Estimated by a model fitted to DFT

crystal  method  remark  work of separation [J/m²]
P63/mmc K3P(10-10) on Pnma YScO3(110)  surrogate r2SCAN+rVV10  -  1.03
P4/nmm BaHCl(101)/C2/m Y₂Si₂O₇(110) interface  surrogate r2SCAN+rVV10  -  0.71
NaTaO₃(010) (orthorhombic perovskite structure) covered by TiAl(101)  surrogate r2SCAN+rVV10  this method failed a lab check: a work of adhesion's change between two substrates  0.96
P63/mmc LiO(0001) on P-3m1 ZrS2(0001)  surrogate r2SCAN+rVV10  -  0.55
CaO(110) (rock salt structure) covered by Ag(111)  surrogate r2SCAN+rVV10  this method failed a lab check: a work of adhesion's change between two substrates  1.21
Cmcm InPO₄(011)/I-4 Cu₂ZnSnS₄(100) interface  surrogate r2SCAN+rVV10  -  1.21
Fm-3m Co₂MnSi(110)/Pm-3m NiAl(110) interface  surrogate r2SCAN+rVV10  -  4.37
Fm-3m Au(111)/P6₃/mmc ScAl₃C₃(0001) interface  surrogate r2SCAN+rVV10  this method failed a lab check: work of separation  1.85
P4₂/mnm MgH₂(100)/I-42d CuInSe₂(101) interface  surrogate r2SCAN+rVV10  -  0.65
P-3m1 ZrTe2(0001) on P4/mmm K2PdCl4(100)  surrogate r2SCAN+rVV10  this method failed a lab check: work of separation  0.19
P6/mmm YSi₂(10-10)/P6/mmm AlB₂(10-11) interface  surrogate r2SCAN+rVV10  -  1.83
I4₁/a BaAu₂O₄(110)/P6₃/mmc Na₃As(10-10) interface  surrogate r2SCAN+rVV10  -  1.74